Estimates, from a fitted model

For each compound: ML-estimated elastic constant C44 [GPa]; ML-estimated atomic volume [Å³]; ML-estimated H_V [GPa]; ML-estimated thermal conductivity [W/mK]
C0.99B0.01 [Fd-3m] = 560, 5.71, 94, 1600
Nb0.85Rh0.15 = 41.9, 17.32, 3.61, 29
Hg3ZnPS4F3 = 15.2, 20.0, 1.42, 0.65
Na2BaI4 = 6.9, 39.7, 0.448, 0.64
TmYbI3Br3 = 7.8, 37.3, 1.01, 0.8
rhombohedral CuCaC2O6 [R-3, No. 148] = 32.7, 10.80, 4.34, 4.1
SeF6 [Im-3m] = 2.11, 15.25, 0.91, 1.5
TiSn = 55, 20.3, 4.84, 4.4